Estimated by a model fitted to DFT

Within estimated HSE06, Sc on the Hf sublattice and one Ge atom in place of a host Hf atom on neighbouring sites in HfZrO4 (Pc) (an ordered alloy) is found to have a binding energy, neutral complex from neutral partners of 0.32 eV.